Within ML-r2SCAN+rVV10 with HSE06 band edges, a film of Bi (0001) on rutile-type SnO$_2$ (101) is found to have an n-type Schottky barrier of -0.2 eV. Te on Sb's site in Li3SbO4 (space group P2/c) was studied in ML-r2SCAN with HSE06 band edges (remark: further charges may be stable), where its (0/−1) defect level above the top of the valence band equals 4.2 eV. LiB$_2$H$_2$ (space group No. 164) was studied in ML-rev-vdW-DF2, where its predicted energy gap equals 1.7 eV. Within ML-r2SCAN+rVV10, TlBiS$_2$ (0001) on top of tetragonal PbTiO$_3$ (100), lattice match 2 (remark: this method failed a lab check) is found to have a work of separation of 0.4 J/m2.